Estimated by a model fitted to DFT

orthorhombic KAuO2(011) covered by hexagonal NbSe2(0001) by ML-predicted r²SCAN+rVV10 (remark: this method failed a lab check: work of separation) -> work of separation 0.42 J/m²
tetragonal TeO2(100) covered by cubic Pb(100) by ML-predicted r²SCAN+rVV10 (remark: this method failed a lab check: work of separation) -> work of separation 0.39 J/m²
hexagonal Nb5N6(10-10) covered by cubic TbZn(100) by ML-predicted r²SCAN+rVV10 -> work of separation 4.16 J/m²
monoclinic PbTi3O7(100) covered by cubic NaCl(110) by ML-predicted r²SCAN+rVV10 -> work of separation 0.71 J/m²
Pcca BiGaO3(001) on Pmc21 InGaN2(010) [wurtzite (10-10)] by ML-predicted r²SCAN+rVV10 -> work of separation 1.6 J/m²
rhombohedral Bi2Te3(0001) covered by hexagonal Ti3SiC2(0001) by ML-predicted r²SCAN+rVV10 (remark: this method failed a lab check: work of separation) -> work of separation 2.56 J/m²
orthorhombic YGe(010) covered by cubic ZrRu(110) by ML-predicted r²SCAN+rVV10 -> work of separation 2.88 J/m²
tetragonal ThCl4(101) covered by hexagonal Ru(10-10) by ML-predicted r²SCAN+rVV10 (remark: this method failed a lab check: work of separation) -> work of separation 0.99 J/m²
Fm-3m LuS(100) on I-42d ZnSnP2(100) by ML-predicted r²SCAN+rVV10 (remark: this method failed a lab check: work of separation) -> work of separation 1.04 J/m²
rhombohedral PdCoO2(01-12) covered by orthorhombic Zr3AlN(001) by ML-predicted r²SCAN+rVV10 -> work of separation 3.51 J/m²
cubic YZn(110) covered by monoclinic Co2Al9(011) by ML-predicted r²SCAN+rVV10 -> work of separation 2.65 J/m²
R-3m As(0001) on I4/m Zr5Te4(110) by ML-predicted r²SCAN+rVV10 -> work of separation 0.62 J/m²
orthorhombic CaTi2O4(010) covered by cubic V(100) by ML-predicted r²SCAN+rVV10 -> work of separation 3.24 J/m²
Fm-3m Co2FeAl(100) on I-4 Ni3P(110) by ML-predicted r²SCAN+rVV10 -> work of separation 3.4 J/m²
monoclinic Nb6C5(021) covered by cubic TiRu(100) by ML-predicted r²SCAN+rVV10 -> work of separation 3.92 J/m²
Fm-3m Ca(111) on Pm-3m Sr3SnO(110) by ML-predicted r²SCAN+rVV10 -> work of separation 0.66 J/m²
trigonal SrZn2P2(10-11) covered by cubic Ge(100) by ML-predicted r²SCAN+rVV10 -> work of separation 0.9 J/m²
orthorhombic Ca3VN3(100) covered by cubic Mo3Ge(100) by ML-predicted r²SCAN+rVV10 (remark: this method failed a lab check: work of separation) -> work of separation 1.85 J/m²
orthorhombic SrSnO3(010) covered by orthorhombic AgCuS(010) by ML-predicted r²SCAN+rVV10 -> work of separation 0.83 J/m²
hexagonal MoP(10-11) covered by tetragonal Sn(110) by ML-predicted r²SCAN+rVV10 -> work of separation 2.65 J/m²
cubic HfRu(100) covered by hexagonal MoP(10-10) by ML-predicted r²SCAN+rVV10 -> work of separation 5.12 J/m²
tetragonal ZnIn2Te4(100) covered by tetragonal CuInTe2(001) by ML-predicted r²SCAN+rVV10 -> work of separation 1.28 J/m²
orthorhombic BaZnF4(010) covered by cubic LaH2(111) by ML-predicted r²SCAN+rVV10 (remark: this method failed a lab check: work of separation) -> work of separation 0.63 J/m²
orthorhombic SrHfO3(001) covered by cubic ThRh3(110) by ML-predicted r²SCAN+rVV10 (remark: this method failed a lab check: work of separation) -> work of separation 2.29 J/m²
rhombohedral AlF3(10-14) covered by cubic PtAl(110) by ML-predicted r²SCAN+rVV10 (remark: this method failed a lab check: work of separation) -> work of separation 1.29 J/m²
Pm-3n Nb3Sn(100) on I4/mcm CuAl2(211) by ML-predicted r²SCAN+rVV10 -> work of separation 3.49 J/m²
cubic Na3OCl(110) covered by cubic PdAs2(110) by ML-predicted r²SCAN+rVV10 (remark: this method failed a lab check: work of separation) -> work of separation 0.96 J/m²
hexagonal ZrTe(10-10) covered by tetragonal MoO2(001) by ML-predicted r²SCAN+rVV10 -> work of separation 0.77 J/m²
Pm-3m Pd3Sn(100) on P4/nmm PbClF(001) by ML-predicted r²SCAN+rVV10 (remark: this method failed a lab check: work of separation) -> work of separation 0.89 J/m²
rhombohedral SrUO4(01-12) covered by tetragonal YSi2(001) by ML-predicted r²SCAN+rVV10 (remark: this method failed a lab check: work of separation) -> work of separation 1.31 J/m²
rhombohedral BaTiO3(11-20) covered by hexagonal Hf(10-11) by ML-predicted r²SCAN+rVV10 (remark: this method failed a lab check: work of separation) -> work of separation 2.72 J/m²
tetragonal InPS4(100) covered by cubic Ti3AlN(100) by ML-predicted r²SCAN+rVV10 (remark: this method failed a lab check: work of separation) -> work of separation 2.29 J/m²